# A fitted model's guesses for possibly hypothetical materials

ML-r2SCAN gives Sn2MgBaSe6 (P2_1/c, No. 14) an ionic dielectric constant of 7.